Estimated by a model fitted to DFT

Fm-3m Au(100) on P63/mmc PtSn(10-10) by surrogate r²SCAN+rVV10 → work of separation 1.94 J/m²
Bi(0001) on NiTe2(0001) by surrogate r²SCAN+rVV10 → work of separation 0.43 J/m²
Ti5Te4(100) on YB6(111) by surrogate r²SCAN+rVV10 → work of separation 0.58 J/m²
K2Pt(111) on hexagonal GaN(10-10) by surrogate r²SCAN+rVV10 → work of separation 0.82 J/m²
Al(111) on Bi2OS2(001) by surrogate r²SCAN+rVV10 (remark: this method failed a lab check: work of separation) → work of separation 0.61 J/m²
Cu3Al(001) on Sm2O2Te(102) by surrogate r²SCAN+rVV10 (remark: this method failed a lab check: work of separation) → work of separation 1.23 J/m²
Pa-3 CuS2(100) on I4/mmm Ba4As2O(001) by surrogate r²SCAN+rVV10 (remark: this method failed a lab check: work of separation) → work of separation 0.94 J/m²
AlB2-type YSi2(10-11) on VB(010) by surrogate r²SCAN+rVV10 → work of separation 3.55 J/m²